{"compound": "InGaAs (68.75% In)–GaAsP (43.75% P) heterointerface on a (110) GaAs substrate", "method": "ML-HSE06+SOC", "remark": "this method failed a lab check", "E_v(first layer) - E_v(second layer) [eV]": 0.46}
{"compound": "rhombohedral YOF", "space_group": "R-3m", "system": "Zr at the Y position", "method": "ML-DD-RSH-CAM", "remark": "further charges may be stable", "(+/0) charge transition level above the VBM [eV]": 6.92}
{"compound": "C2/c LaNbO4(22-1) on P4/nmm LaOF(101)", "method": "ML-r²SCAN+rVV10", "remark": "this method failed a lab check", "work of separation per unit area [J/m2]": 1.68}
{"compound": "Ga–Mg–O–N glass (41.3 at.% Ga, 2.2 at.% Mg, 41.3 at.% O and 15.3 at.% N)", "method": "ML-DFT-r2SCAN", "remark": "a learned potential made the glass", "ΔE_f [eV/atom]": -1.81}